Machine-learning estimates for real and hypothetical materials

Formula	Space group	Theory	Surface energy σ [J/m2]
In₆Sc₅AlO₁₈ (001) surface	Cm	ML-r2SCAN meta-GGA	1.1
K₄Ba₂GeP₄ (101) surface	Cc	ML-r²SCAN+rVV10	0.5